| formula | theory | remark | conduction band offset ΔE$_c$ (positive if lower in the first layer) [eV] |
|---|---|---|---|
| In$_x$Al$_{1-x}$As (x = 0.9375)/CdSe interface, (001) orientation, at the in-plane lattice constant of InP | ML-HSE06+SOC | this method failed a lab check | 0.05 |
| Hg$_x$Zn$_{1-x}$Se (x = 0.5)/Hg$_{0.5}$Zn$_{0.5}$Se$_{0.3125}$Te$_{0.6875}$ interface, (001) orientation, at the in-plane lattice constant of GaSb | ML-HSE06+SOC | this method failed a lab check | 0.39 |
| Si$_{1-x}$Ge$_x$ (x = 0.21875)/Si$_{1-x}$Ge$_x$ (x = 0.53125) interface, (001) orientation, at the in-plane lattice constant of Si$_{0.75}$Ge$_{0.25}$ | ML-HSE06+SOC | this method failed a lab check | 0.17 |
| Al$_{0.125}$Ga$_{0.875}$As$_{0.5}$Sb$_{0.5}$/In$_{0.5}$Ga$_{0.5}$As$_{0.9375}$P$_{0.0625}$ interface, (001) orientation, at the in-plane lattice constant of InP | ML-HSE06+SOC | this method failed a lab check | -0.53 |